# ML estimates for known or invented materials

- InGa₃N₄ (Cm, no. 8), H interstitial defect (Hᵢ): ML-r²SCAN with HSE06 band edges (remark: further charges may be stable) (1+/0) level relative to the valence band maximum 2.15 eV
- amorphous SiO₂–HfO₂ dielectric stack incorporating a layer of Ba–La–O with cation fractions of 50% Ba and 50% La: ML-DFT-r2SCAN (remark: a learned potential made the glass; this method failed a lab check; the HfO2 is largely crystalline) V_t shift -1.063 V
- AlHg₂Pd₆ (Fmmm, no. 69): ML-DFT-r2SCAN incompressibility 149 GPa
- BaSi₆ON₈ (Imm2, no. 44), P at the N position (P_N): ML-r²SCAN with HSE06 band edges (remark: further charges may be stable) (0/1-) level relative to the valence band maximum 4.64 eV
- AlSiO (R-3m): ML-G0W0 with spin-orbit coupling predicted energy gap 1.59 eV
- C₅H₁₆ClO₅P (P1, no. 1): ML-r²SCAN+rVV10 incompressibility 13.5 GPa
- Y₆Pd₂Zn (Immm, no. 71): ML-DFT-PBEsol incompressibility 62 GPa
- Y5Zr3Hf16As12 (P-62m): ML-DFT-PBEsol intrinsic resistivity at 300 K 76 micro-ohm cm
- Ta₃BeB₅ (P6̄2m, no. 189): ML-DFT-r2SCAN formation enthalpy -0.69 eV atom⁻¹
- LuAg₃Cl₆ (R3̄, no. 148): ML-r²SCAN+rVV10 hole effective mass 3.5 m0
- double-layer TaMoSe₄: ML-r²SCAN+rVV10 (remark: this method failed a lab check) ideal work of separation 0.368 J/m2
- Sr3Si2As4 (C2/c), (11-1) surface, from the bulk band edges: ML-r²SCAN+rVV10 valence band maximum below the vacuum level 3.64 eV